Learned estimates of DFT results for possibly hypothetical materials (not simulated directly)

Dy₅Si₃N (P6₃/mcm) | ML-r²SCAN | compression modulus 86 GPa
CaLaNi₁₂Ge₇ (P1) | ML-r²SCAN | compression modulus 142 GPa
Ba₂In₂Se₅ (R3m) | ML-r2SCAN+rVV10 | compression modulus 34.4 GPa
Y(SiN2)F (Cmcm) | ML-r²SCAN | compression modulus 153 GPa
Fe₃Ni₄Cu (P4/mmm) | ML-r²SCAN | compression modulus 195 GPa
Ba₂Zn₃Ga₄Pd (P-4m2) | ML-r²SCAN | compression modulus 56 GPa
Hf₃TaCo₄ (Im-3m) | ML-r²SCAN | compression modulus 171 GPa
Na2ICl (R-3m) | ML-r2SCAN+rVV10 | compression modulus 22.0 GPa